Estimates, from a fitted model

Columns: ML-estimated total thermal conductivity [W m⁻¹ K⁻¹]; ML-estimated shear modulus [gigapascals]; ML-estimated enthalpy of formation [eV/atom]; ML-estimated bulk modulus [GPa]; ML-estimated volume per atom [Å³]
Sn3Mg8Si [Fm-3m]: 3.73 37 -0.26 45.0 24.6
Ge0.7Sn0.3Sb2Se4: 0.65 21 -0.30 39.7 26.0
Sb0.02V1.98Pb2O7: 1.58 24 -1.99 59 14.60
W1.8Mo0.2SnO6: 3.20 43 -1.98 73 13.49
Ga7RbSe2S9: 1.47 21 -1.03 36.5 23.7
CoTlBr3F18: 0.94 8 -1.34 15.6 15.63
Hf0.9Zr0.1: 20.7 52 -0.07 106 22.4
KBiMo2O8: 1.41 22 -1.92 49.0 14.93
BGdO7Si2 [C2/m]: 3.44 63 -3.28 132 11.26
CaS3: 2.28 24 -1.25 41.8 21.3
TlAl2P4S17: 1.35 9 -0.52 16.1 25.1
Mn2Gd2O7: 4.23 100 -2.88 203 11.33
ScGeTe3: 1.54 17 -0.75 32.0 29.9
GdCo2P2: 18.5 80 -1.02 112 14.29
Pb4Pd2Nb3Cl27: 0.57 8 -1.23 16.7 26.3
AlGeTe3: 1.05 16 -0.34 34.0 29.6